{"formula": "Zr in Ag at 600 K", "xc": "ML-r²SCAN", "GB segregation free energy [eV]": -0.14}
{"formula": "tetragonal MgCdZn2S4", "sg": "I-42m, tetragonal", "case": "(102) surface plane", "xc": "ML-r2SCAN+rVV10", "ionisation energy [eV]": 6.41}
{"formula": "rhombohedral CsRbSn2Te3", "sg": "R-3m, rhombohedral", "case": "(0001) surface plane", "xc": "ML-r²SCAN", "ionisation energy [eV]": 2.31}
{"formula": "orthorhombic CdAu2SnS4", "sg": "Pmma, orthorhombic", "xc": "ML-DD-RSH-CAM with spin-orbit coupling", "predicted bandgap energy [eV]": 1.66}